Learned estimates of DFT results for materials that may not exist

[ML-DFT (r2SCAN)] BaNO5YZr2 in No. 1, (001) surface plane, from the bulk band edges: ionization energy = 4.08 eV
[ML-r2SCAN+rVV10] copper monoxide (CuO) in No. 31, (120) surface plane, from the bulk band edges: ionization energy = 5.45 eV
[ML-r2SCAN+U] AgBaO4P in No. 2, (011) surface plane, from the bulk band edges: ionization energy = 5.10 eV
[ML-DFT (r2SCAN)] Mo3OS5 in No. 8, (13-1) surface plane, from the bulk band edges: ionization energy = 5.48 eV